{"formula": "Hf2Hg", "sg": "P63/mmc", "case": "(11-23) surface", "xc": "ML-r2SCAN", "work function [eV]": 3.94}
{"formula": "Ge4TeS5", "sg": "C2/m", "xc": "ML-HSE06", "predicted band gap [eV]": 0.00}
{"formula": "I4/mmm La2O2Te(103)/Pm-3m KMnF3(100) heterointerface", "xc": "ML-r²SCAN+rVV10 with HSE06 band edges", "valence offset (film less substrate) [eV]": 2.25}
{"formula": "Sr2GaSnN", "sg": "P21/m", "xc": "ML-r²SCAN+rVV10", "shear modulus [GPa]": 31.9}